ML-r2SCAN meta-GGA gives Bi and Pd on each other's sites in Pd7Bi in P-1 (charge: 0) an energy to exchange two nearby atoms of 1.10 eV.
ML-r2SCAN+rVV10 predicts that C12H20MnN6O8Se2 in C2/m has a mean electron effective mass of 4.3 m_e.
ML-r2SCAN meta-GGA predicts that VCoIrAl in F-43m has a formation energy of -0.66 eV/atom.
ML-r2SCAN+U predicts that Ca2NbSbO7 in Ima2 (at T = 300 K) has an isotopically pure lattice thermal conductivity of 2.13 W/(m K).
ML-r2SCAN+rVV10 predicts that K13SbAs7Au11 in R-3m has a hole mass of 1.25 m_e.
ML-r2SCAN meta-GGA gives amorphous SiO2/HfO2 with an oxide layer of 75% Ba and 25% Sn (remark: a learned potential made the glass; this method failed a lab check; the HfO2 is largely crystalline) a threshold shift of -1.099 V.
an ML model of the study of adsorption in HSE06+D4 (starting from r2SCAN's structures) gives the (021) facet of Ca3HfP2Se2 in Cmmm an adsorption energy of OH by HSE06+D4 of -0.23 eV.
ML-r2SCAN+rVV10 with HSE06 band edges gives a HfMo2(110) (Fd-3m) contact to GaF3(0001) (R-3c) (remark: this method failed a lab check) an electron barrier of 1.00 eV.
ML-r2SCAN+U predicts that the (001) surface of TmFeO3 in Pnma (from the bulk band edges) (remark: 4f levels left out) has an ionization energy of 5.69 eV.
ML-r2SCAN+rVV10 gives amorphous Ta16.9Bi7.6Ti6Hf1.3O68.2 (remark: a learned potential made the glass) a Young's modulus of 85 GPa.
ML-r2SCAN+rVV10 predicts that Au8Li8Zn8Sn7WSe32 in I-4 has a shear modulus of 16.0 GPa.
ML-r2SCAN meta-GGA gives a crystalline WNiN2/ZrO2 gate stack, interfacial oxygen 4.5 nm⁻² (remark: a learned potential made the glass) a unrelaxed work of separation of 3.75 J/m².
ML-r2SCAN+rVV10 gives V2O5(001) (P2_1/m) on top of Ta3AlC2(0001) (P6_3/mmc) (remark: this method failed a lab check) a work of separation of 3.85 J/m².
ML-r2SCAN meta-GGA predicts that SrRu2C2 in Fddd has a predicted band gap of 0.00 eV.
an ML model of a learned potential predicts that amorphous GeAsTeS (atomic ratio Ge:As:Te:S = 3:50:38:9) has a density of 4.94 g/cm³.
an ML model of a dielectric-dependent hybrid+SOC gives an YLuO3/YInO3 heterostructure, pseudomorphic on KTa0.75Sb0.25O3(001) (remark: this method failed a lab check) a hole barrier from the first layer into the second of 0.28 eV.
ML-r2SCAN meta-GGA predicts that amorphous Ti59Nd41 oxide (remark: a learned potential made the glass) has a predicted gap with tail states of 3.28 eV.
ML-r2SCAN meta-GGA predicts that Rb3Fe2GaO6 in P2_1 has a predicted band gap of 2.64 eV.
ML-DD-r2SCANH with spin-orbit coupling gives SrGa2B2O7 in Cmcm a predicted band gap of 8.00 eV.
ML-DD-RSH-CAM predicts that a gallium-on-magnesium antisite defect (GaMg) in MgGa2SnAs4 in I-42m (remark: further charges may be stable) has a transition level above valence band (+1/0) of 1.30 eV.
an ML model of a dielectric-dependent hybrid+SOC predicts that a La0.5Y0.5Al0.5In0.5O3/KxAg1−xSbO3 (x = 0.5) heterostructure, pseudomorphic on NdGaO3(001) (remark: this method failed a lab check) has a hole barrier from the first layer into the second of -0.73 eV.
ML-r2SCAN meta-GGA predicts that Ba2GaGeN in P222 has an electronic permittivity of 13.0.
ML-HSE06 hybrid DFT gives Na9Nb14In4Cu3O46 in P2 (remark: without LO-TO splitting) a highest zone-center phonon frequency of 894 cm-1.
ML-r2SCAN meta-GGA predicts that the (110) facet of BaFe2P4 in I4/mmm has a work function of 2.69 eV.